crystal	space group	case	functional	total energy change on exchanging the positions of two nearby atoms [eV]
rhombohedral Tl6MoSe2S9	R3, rhombohedral	pair of Se_Mo and Mo_Se antisite defects, charge: 0	ML-r2SCAN+rVV10	1.33